Approximate values: calculated results with some random noise added.

In the case of the a-Ti0.8Hf0.2O1.22N0.52–GaN interface (remark: a learned potential made the glass; this method failed a lab check: barrier for electrons), the electron barrier from approximate r²SCAN with hybrid band edges is about 0.03 eV.
We consider MnSi on top of Si(111) (remark: this method failed its lab check), for which the approximate r²SCAN with HSE06 band edges electron barrier is 0.19 eV.
Within approximate r²SCAN with HSE06 band edges, the electron barrier for Ti3SiC2 on Cd2SeTe(001) (remark: this method failed a lab check: a barrier's change between two contacts on one III–V crystal; this method failed a lab check: a barrier's change between two nitrides or other such compounds on Si or Ge) comes to -0.5 eV.
Estimated electron barrier for ScRu on top of AlGaN2(10-10) (remark: this method failed its lab check) (approximate r²SCAN with HSE06 band edges): 1.4 eV.
This section concerns a tetragonal TiAl(110)/tetragonal Ba2SnO4(001) Schottky contact (remark: this method failed a lab check: a barrier's change between two metals on one substrate), whose electron barrier in approximate r²SCAN+rVV10 with HSE06 band edges is about 0.5 eV.
Within the approximate r²SCAN+rVV10 with HSE06 band edges approximation, the electron barrier for a tetragonal Hf5Te4(110)/rhombohedral In5Cl9(01-12) Schottky contact (remark: this method failed a lab check: a barrier's change between two metals on one substrate) takes the value 0.4 eV.
Within approximate r²SCAN with HSE06 band edges, the electron barrier for La2Ni3 on top of BP(110) (remark: this method failed its lab check) comes to 1.87 eV.
Here the electron barrier for CrP2 on top of 6H-SiC(0001) (remark: this method failed its lab check) is given by approximate r²SCAN with HSE06 band edges as about 0.30 eV.
Question: For an orthorhombic Zr3AlN(001)/cubic HfO2(111) Schottky contact (remark: this method failed a lab check: a barrier's change between two metals on one substrate), what is the electron barrier in approximate r²SCAN+rVV10 with HSE06 band edges? Answer: 0.43 eV.
If you need the electron barrier for Fe5Si3 on top of Si(111), with segregated P (remark: this method failed its lab check), approximate r²SCAN with HSE06 band edges gives 0.1 eV.
Our approximate r²SCAN+rVV10 with HSE06 band edges estimate of the electron barrier for a tetragonal Zr2Ni(110)/monoclinic Ga4GeO8(20-1) Schottky contact (remark: this method failed a lab check: a barrier's change between two metals on one substrate) is about 0.46 eV.
For 1L-WS2 supported on Pb(110) (remark: this method failed a lab check: a barrier's change between two contacts, against spectra), approximate r²SCAN+rVV10 with HSE06 band edges gives the electron barrier as about 0.65 eV.
Property: electron barrier; system: Sb(0001) on MgO(110) (rock salt structure); approximate r²SCAN+rVV10 with HSE06 band edges value: about 4.07 eV.
